Surrogate-model predictions

| formula | space group | case | method | remark | result |
|---|---|---|---|---|---|
| bulk 2H-WS2 | - | Mo on the W sublattice adjacent to the C-on-S substitution | ML-HSE06 | - | complex binding energy, C_S(0) + Mo_W(0) → C_S–Mo_W(0) -0.06 eV |
| zinc-blende GaAs | - | interstitial C atom paired with Si at a site normally held by Ga at nearest-neighbour distance | ML-HSE06 | - | binding energy (positive if they attract) (Si_Ga(+1) + C_i(0) → Si_Ga–C_i(+1)) 0.48 eV |
| bixbyite In2O3 | Ia-3 | gallium at an indium site next to lanthanum in place of one indium atom | ML-estimated HSE06 | - | binding energy (positive if they attract) (Fermi level at mid-gap) 0.16 eV |
| β-Si3N4 | - | As on N's site next to Si on N's site | ML-HSE06 | shallow levels aren't counted | location of ε(+1/-1) above the valence band edge 3.49 eV |
| zinc-blende CdTe | F-43m | nearest-neighbour pair of an interstitial N atom and the Ni_i defect | ML-estimated HSE06 | - | pair binding energy for a Fermi level at the conduction band's bottom 0.44 eV |
| cubic GaP | - | Ca on Ga's site next to Mn on Ga's site | surrogate HSE06 | - | charge-conserving binding energy for Ca_Ga(-1) + Mn_Ga(0) → Ca_Ga–Mn_Ga(-1) 0.2 eV |
| bixbyite Y2O3 | - | substitutional As on the Y sublattice paired with a Cl_i interstitial | ML-predicted HSE06 | - | binding energy of the pair in charge state +2 0.69 eV |
| cubic diamond (C) | - | Ga on a lattice site adjacent to vanadium on a lattice site | surrogate HSE | - | E_bind (Ga(C)^• + vanadium(C)^• → (Ga(C)–vanadium(C))^••, positive means attraction) 1.92 eV |
| silicon | - | nearest-neighbour pair of O occupying one Si site and interstitial Co | estimated HSE06 | - | binding energy (positive if they attract) (O_Si(0) + Co_i(0) → O_Si–Co_i(0)) 1.6 eV |
| wurtzite AlN | - | Zr_Al substitution beside Fe at an Al site | ML-estimated HSE06 | - | binding energy of the pair in charge state -2 0.38 eV |
| zinc-blende ZnTe | - | Sn on the Zn site next to an O interstitial | estimated HSE06 | - | Fermi-level-dependent binding energy at the conduction band's bottom 0.2 eV |
| SiGe, ordered as zinc blende (the real alloy is random) | - | substitutional Mg on the Ge site next to Sb on the Si sublattice | surrogate HSE06 | - | energy lowering upon pairing, Mg_Ge(0) + Sb_Si(+1) → Mg_Ge–Sb_Si(+1) 0.74 eV |
| α-Al2O3 | R-3c | F on the O sublattice and the Mo_Al substitutional defect side by side | estimated HSE06 | shallow levels aren't counted | transition level below conduction band (-3/-4) 0.14 eV |
| ZnO | P63mc | As on interstitial sites [-1], wurtzite | estimated r2SCAN | - | migration barrier 1.07 eV |
| Ga2O3 | C2/m | I(i)^+1, β-phase | surrogate HSE06 | - | migration barrier 0.32 eV |
| rutile TiO2 | - | Br_O bound to a nearest-neighbour O vacancy carrying total charge +3 | ML-predicted r2SCAN | - | migration barrier 1.82 eV |